{"compound": "CsLiHfS3", "space_group": "Cmcm", "method": "ML-r2SCAN meta-GGA", "r2SCAN-calculated ε_inf": 5.10}
{"compound": "C6H12Cl2CuN4O4", "space_group": "P2_1/c", "method": "ML-r2SCAN+rVV10", "hole eff. mass [m_0]": 12.2}
{"compound": "In2Si2Ge3Se4", "space_group": "Cm", "method": "ML-GW (G0W0 from r2SCAN)", "estimated bandgap energy [eV]": 1.13}
{"compound": "CdF2", "space_group": "P6_3/mmc", "method": "ML-r2SCAN meta-GGA", "electronic contribution to the dielectric constant": 2.54}
{"compound": "KMnHTe", "space_group": "Cmcm", "method": "ML-r2SCAN meta-GGA", "isotropic average of the lattice thermal conductivity tensor at 300 K without isotopic disorder (phonon Boltzmann equation, r2SCAN meta-GGA) [W/m-K]": 1.61}
{"compound": "Ge0.11Te0.13S0.76 glass", "method": "ML-r2SCAN with HSE06's shift", "remark": "a learned potential made the glass; this method failed a lab check", "estimated Tauc band gap [eV]": 1.62}
{"compound": "TaNi2Ga contact on 4H-SiC(0001)", "method": "ML-r2SCAN with HSE06 band edges", "remark": "this method failed a lab check", "n-type barrier height [eV]": 0.97}
{"compound": "Lu2Al4Ru3O15", "space_group": "P212121", "method": "ML-r2SCAN meta-GGA", "εs": 16.8}
{"compound": "Li6Ni2O7", "space_group": "P-1", "method": "ML-HSE06 hybrid DFT", "electronic contribution to the dielectric constant": 5.25}
{"compound": "Al4Zn2In21Ge6", "space_group": "C2/m", "system": "(11-1) surface", "method": "an ML model of the study of adsorption in HSE06+D4 (starting from r2SCAN's structures)", "energy change on hydrogen adsorption using the HSE06 hybrid functional with Grimme's D4 dispersion [eV]": -0.01}
{"compound": "Zn0.87Ta0.13O1.195 glass", "method": "ML-r2SCAN+rVV10", "remark": "a learned potential made the glass", "dens. [g/cm³]": 6.20}
{"compound": "ScZr3C2", "space_group": "R-3m", "system": "(01-12)-oriented surface", "method": "an ML model of the study of adsorption in HSE06+D4 (starting from r2SCAN's structures)", "energy change on sulfur adsorption using the HSE06 hybrid functional with Grimme's D4 dispersion [eV]": -3.88}
{"compound": "MnNb3Se6", "space_group": "P6322", "method": "ML-r2SCAN+rVV10", "bulk modulus B [GPa]": 69}
{"compound": "C16H7CuN9", "space_group": "P-1", "method": "ML-r2SCAN meta-GGA", "r2SCAN-calculated ε_inf": 3.08}
{"compound": "CsRb6NbSe6S9", "space_group": "Cc", "method": "ML-r2SCAN+rVV10", "hole eff. mass [m_0]": 7.4}
{"compound": "Mo3Cu/amorphous HfSiO4 interface", "method": "ML-r2SCAN meta-GGA", "remark": "a learned potential made the glass; this method failed a lab check", "Φm,eff [eV]": 4.15}
{"compound": "Ca2CuGa2", "space_group": "C2/m", "method": "ML-r2SCAN meta-GGA", "shear modulus μ [GPa]": 26.5}
{"compound": "FeSb/amorphous Al2O3 interface, interfacial oxygen 4.5 nm⁻²", "method": "ML-r2SCAN meta-GGA", "remark": "a learned potential made the glass; this method failed a lab check", "Φm,eff [eV]": 5.14}
{"compound": "Li3NbSe2S2", "space_group": "Cmm2", "method": "ML-r2SCAN and r2SCAN+rVV10", "εs": 4.84}
{"compound": "CsAl2I6F", "space_group": "Pa-3", "system": "(100)-oriented surface, from the bulk band edges", "method": "ML-HSE06 hybrid DFT", "ionization potential [eV]": 7.13}
{"compound": "amorphous SiO2/HfO2 gate stack with 75% Ac–25% Gd oxide dipole layer", "method": "ML-r2SCAN meta-GGA", "remark": "a learned potential made the glass; this method failed a lab check; the HfO2 is largely crystalline", "ΔVth [V]": -0.579}
{"compound": "film of orthorhombic La3TaO7(001) on orthorhombic CaTiO3(010)", "method": "ML-r2SCAN+rVV10 with HSE06 band edges", "valence-band offset (La3TaO7 minus CaTiO3) [eV]": 0.46}
{"compound": "Hf2Zr3Ti10O25", "space_group": "P2/c", "method": "ML-HSE06 hybrid DFT", "electronic contribution to the dielectric constant": 5.32}
{"compound": "Al0.64Zr0.3Si0.06O1.68 glass", "method": "ML-r2SCAN+rVV10", "remark": "a learned potential made the glass", "dens. [g/cm³]": 3.94}